Ca2PH (P4/nmm), at T = 300 K by ML-r²SCAN+rVV10 -> κL (isotopically pure) 7.9 W/m·K
glassy Zr0.42Hf0.42La0.16OxNy (N/(N+O) = 0.15) by ML-r²SCAN (remark: a learned potential made the glass) -> dielectric constant κ (static) 23.7
amorphous Ge43Zn33Sn24 oxide by ML-r²SCAN+rVV10 (remark: a learned potential made the glass) -> gravimetric density 5.30 g/cm3
SrTi2Al3AgPd (Immm), neutral Ag vacancy, Ag-rich by ML-r²SCAN -> formation enthalpy 1.45 eV
NaYAgScO4 (P2_1/m) by ML-r²SCAN -> r2SCAN electronic dielectric constant 4.11
ordered Ti0.5Zr0.5O2(110) (Cmm2) by ML-r²SCAN -> γ_surf 1.07 J/m²
Ba6Zn2HgAs6S18 (P-42_1m) by ML-HSE06 with spin-orbit coupling -> estimated band gap Eg 2.58 eV
Co2AlRh3Se8(02-21) (R-3m) by ML-r²SCAN+rVV10 -> IP 5.28 eV
NiRh on amorphous SiO2 by ML-r²SCAN (remark: a learned potential made the glass) -> unrelaxed work of adhesion 0.75 J/m²
hafnium aluminum tantalum oxide glass (Hf0.55Al0.35Ta0.1O1.875) by ML-r²SCAN with HSE06's shift (remark: a learned potential made the glass; this method failed a lab check) -> estimated Tauc gap 5.18 eV
interface of In0.0625Al0.6875Ga0.25Sb with AlAs on a (110) InAs substrate by ML-HSE06+SOC (remark: this method failed a lab check) -> conduction-band edge of AlAs above that of In0.0625Al0.6875Ga0.25Sb -0.50 eV
Te-Sb-Si glass (15 at.% Sb and 12 at.% Si, balance Te) by ML-r²SCAN+rVV10 (remark: a learned potential made the glass) -> modulus of elasticity in tension 18.6 GPa
CsBiBr4 (P-1) by an ML model of an optimally tuned hybrid with spin-orbit coupling -> estimated band gap Eg 4.20 eV
SrIr3Al2 (P6/mmm) by ML-r²SCAN -> enthalpy of formation -0.72 eV/atom
CrSi/Si (100), with W segregated at the interface by ML-r²SCAN -> energy per unit interface area 1.47 J/m²
rhombohedral Pt3Te4 (0001)/orthorhombic LaYO3 (100) interface by ML-r²SCAN+rVV10 (remark: this method failed a lab check) -> ideal work of separation (W_sep) 0.44 J/m²
BaSb2Al2O7 (R32), O vacancy, in the growth that favours it most by ML-r²SCAN with HSE06 band edges (remark: further charges may be stable) -> formation energy with the Fermi level at midgap 2.39 eV
C13H9BrF5N (Pc) by ML-r²SCAN+rVV10 -> CBM effective mass 5.7 m_0
tetragonal Zn2TiO4, C substitutional on O (C_O) by ML-r²SCAN with HSE06 band edges (remark: further charges may be stable) -> (0/+1) defect level above the top of the valence band 2.43 eV
LaNi4As3 (P4/mmm) by ML-r²SCAN+rVV10 -> estimated band gap Eg 0.00 eV
K2OsO2Cl4 (I4/mmm) by ML-HSE06 -> estimated band gap Eg 3.21 eV
KTa0.25Sb0.75O3/NaTaO3 on SrTiO3(001) by an ML model of a dielectric-dependent hybrid+SOC (remark: this method failed a lab check) -> conduction-band edge of NaTaO3 above that of KTa0.25Sb0.75O3 1.20 eV
Ni2AlC (P63/mmc), Al and Ni on each other's sites, charge: 0 by ML-r²SCAN -> site-exchange energy for two neighboring atoms 1.98 eV
Mo2OsIr2N (R3m) by ML-PBEsol -> ρ(300 K) 16.5 μΩ·cm
Mg4RhCu (P4/mmm) by ML-r²SCAN -> ρ(300 K) 7.9 μΩ·cm
Hf2NbB2 (P-43n) by ML-r²SCAN -> unscreened plasma frequency ωp from the r²SCAN functional 4.24 eV
P63/mmc Sm(0001) on P4/nmm BaHfN2(001) by ML-r²SCAN+rVV10 (remark: this method failed a lab check) -> ideal work of separation (W_sep) 1.18 J/m²
W5Si3 (I4/mcm), W vacancy (V_W) diffusion, path: the easiest by ML-r²SCAN on a learned potential's paths -> barrier height for migration 2.78 eV
Hf2Nb3Te(20-1) (Cm) by ML-RPBE -> DFT (RPBE) adsorption energy for H* -0.82 eV
Fr2PtCl6(311) (Fm-3m), from the bulk band edges by ML-HSE06 -> IP 7.66 eV
MgRh2Se4 (C2) by ML-r²SCAN (remark: without LO-TO splitting) -> highest-frequency Γ mode without LO–TO splitting 284 cm^-1
NiTa2O6 (P321) by ML-r²SCAN+U and HSE06 -> static dielectric constant ε0 36.4